Output of a DFT surrogate

Si2FePt8 in C2/m was studied in ML-DFT (r2SCAN), where its resistivity × MFP along the best axis equals 15 ×10⁻¹⁶ Ω m². Within ML-DFT (r2SCAN), Y2Ag4Zn3Ru in P-4m2 is found to have a resistivity × MFP along the best axis of 13 ×10⁻¹⁶ Ω m². Ti₂Pt₅Si₃ in Cmc2₁, No. 36 was studied in ML-DFT (r2SCAN), where its resistivity × MFP along the best axis equals 22 ×10⁻¹⁶ Ω m². Within ML-DFT (r2SCAN), Zr₄Co₂Si₂N₉ in P4/mmm, No. 123 is found to have a resistivity × MFP along the best axis of 25 ×10⁻¹⁶ Ω m². Sc4Rh5Ga in P4/mmm was studied in ML-DFT (r2SCAN), where its resistivity × MFP along the best axis equals 23 ×10⁻¹⁶ Ω m². CaCuIn₄ in Cmcm, No. 63 was studied in ML-DFT (r2SCAN), where its resistivity × MFP along the best axis equals 16 ×10⁻¹⁶ Ω m². Ca2CdCuBiSb4Au5 in P4mm was studied in ML-DFT (r2SCAN), where its resistivity × MFP along the best axis equals 21 ×10⁻¹⁶ Ω m². Y4CrW in P4/mmm was studied in ML-DFT (r2SCAN), where its resistivity × MFP along the best axis equals 21 ×10⁻¹⁶ Ω m². LaNi2As2 in Imm2 was studied in ML-DFT (r2SCAN), where its resistivity × MFP along the best axis equals 13 ×10⁻¹⁶ Ω m². Within ML-r2SCAN+rVV10, Tl₃In₃As₂P₂ in P4̄2m, No. 111 is found to have a resistivity × MFP along the best axis of 241 ×10⁻¹⁶ Ω m². CrFeSn₂ in Pmn2₁, No. 31 was studied in ML-DFT (r2SCAN), where its resistivity × MFP along the best axis equals 16 ×10⁻¹⁶ Ω m². CrRuIr2 in Pmm2 was studied in ML-DFT (r2SCAN), where its resistivity × MFP along the best axis equals 7 ×10⁻¹⁶ Ω m².